{"formula": "YLi₂Ge₂", "sg": "I4/mmm, No. 139", "case": "(112) face", "xc": "an ML model of the study of adsorption in HSE06+D4 (starting from r²SCAN's structures)", "CO adsorption energy (HSE06+D4) [eV]": -0.96}
{"formula": "TiPd3Sn", "sg": "Cmcm", "case": "(110) surface", "xc": "ML-r2SCAN", "ΔE_O* (r2SCAN) [eV]": -1.15}
{"formula": "Ni₇GeSb₂", "sg": "I4/mmm, No. 139", "case": "(001) face", "xc": "an ML model of the study of adsorption in HSE06+D4 (starting from r²SCAN's structures)", "H₂O adsorption energy (HSE06+D4) [eV]": -0.43}
{"formula": "Al₃BaSi₂", "sg": "C2/m, No. 12", "case": "(001) face", "xc": "an ML model of the study of adsorption in HSE06 (starting from r²SCAN's structures)", "CO adsorption energy (HSE06) [eV]": -0.65}